HfB2 on Si(001), with segregated Cl was studied in ML-r2SCAN, where its interface energy equals 1.96 J/m².